Properties predicted by machine learning for real and hypothetical materials (not calculations):

Compound, Method, Interface energy per unit area [J/m^2]
GaN(000-1) covered by NbIr, ML-r²SCAN, 1.1
AlN(0001) covered by Ru2B3, ML-r²SCAN, 1.9
Pd5B2 on CdS(10-10), ML-r²SCAN, 0.8
6H-SiC(000-1) covered by MgCu2, ML-r²SCAN, 1.6
PtGa2 on BP(001), ML-r²SCAN, 1.1
Ti5Ge3 on β-Ga2O3(100), ML-r²SCAN, -1.8
CdS(10-10) covered by HfSn, ML-r²SCAN, -0.4
Cd2SeTe(001) covered by YCu2, ML-r²SCAN, -1.0
"Si(110) covered by Rh2Ge, with segregated S", ML-r²SCAN, -0.7
Ge(001) covered by Nb6C5, ML-r²SCAN, 1.2
InAlP2(001) covered by RhSi, ML-r²SCAN, 1.2
AlP(001) covered by Ni2In3, ML-r²SCAN, 1.1
CdSe(000-1) covered by ScZn, ML-r²SCAN, -1.1
NbGa3 on BAs(001), ML-r²SCAN, 1.2
ZnS(110) covered by HfOs, ML-r²SCAN, 0.7
GaN(0001) covered by Mg, ML-r²SCAN, -0.5
CrB on CdZnTe2(001), ML-r²SCAN, 2.3
ZnO(0001) covered by YIr, ML-r²SCAN, -2.3
VNi2Ga on AlN(0001), ML-r²SCAN, 2.2
"Si(001) covered by RuAl, with segregated Sb", ML-r²SCAN, 0.4
4H-SiC(000-1) covered by MnCoSi, ML-r²SCAN, 3.3
Si(001) covered by ZrZn2, ML-r²SCAN, 0.3
Sm on InGaAs2(001), ML-r²SCAN, -3.7
GaAs(001) covered by Sc5Sn3, ML-r²SCAN, -0.7
AlGaSb2(001) covered by TaNi3, ML-r²SCAN, 0.8
CdZnTe2(001) covered by LaZn5, ML-r²SCAN, 0.0
3C-SiC(110) covered by MoAl5, ML-r²SCAN, 2.3
Si(110) covered by YIn, ML-r²SCAN, 0.1
"PdTe on Si(001), with segregated N", ML-r²SCAN, 0.3
ZrRu on 3C-SiC(001), ML-r²SCAN, 1.6
LaNi3 on In2AsP(110), ML-r²SCAN, -1.2
RuGa on O-terminated diamond(001), ML-r²SCAN, -1.9